Neural-network predictions for real and hypothetical materials (not first-principles results).

Formula; Space group; Case; Functional; Ionization energy [eV]
TiSiO4; #216; (110) facet, from the bulk band edges; ML-HSE06 hybrid DFT; 10.1
WMoTe4; Pnma; (100) surface, from the bulk band edges; ML-r2SCAN meta-GGA; 4.8
H6WSe6O12; #63; (110) facet, from the bulk band edges; ML-r2SCAN meta-GGA; 6.5
KNOF2; #62; (101) facet, from the bulk band edges; ML-HSE06 hybrid DFT; 7.5
YSH; #129; (103) facet, from the bulk band edges; ML-r2SCAN meta-GGA; 5.1
FrLi3S2; C2/m; (201) surface, from the bulk band edges; ML-r2SCAN+rVV10; 3.8
BaCa5S2Br4O2; #15; (100) facet, from the bulk band edges; ML-HSE06 hybrid DFT; 5.9
Pb3O2(OH)2; P-421c; (110) surface, from the bulk band edges; ML-HSE06 hybrid DFT; 5.7
Sn2BrF3; #63; (010) facet, from the bulk band edges; ML-r2SCAN meta-GGA; 6.2
Li3FeF6; #33; (100) facet, from the bulk band edges; ML-r2SCAN+U; 8.4
HgZn2V2O8; #173; (10-11) facet, from the bulk band edges; ML-r2SCAN meta-GGA; 7.5
Y2O3; #146; (02-27) facet, from the bulk band edges; ML-HSE06 hybrid DFT; 6.0
K3YBe3N4; #1; (100) facet, from the bulk band edges; ML-r2SCAN meta-GGA; 1.9
MgAl2(As2O7)2; #8; (10-1) facet, from the bulk band edges; ML-HSE06 hybrid DFT; 9.5
SrCd2As2; #164; (10-12) facet, from the bulk band edges; ML-r2SCAN+rVV10; 4.1
LaBe2NbN4; #31; (120) facet, from the bulk band edges; ML-r2SCAN meta-GGA; 4.0